Approximate values from a learned model for possibly hypothetical materials.

Calculations on WB2 on Ga2AsP(001) with ML-r2SCAN yield an interfacial energy of 1.76 J/m².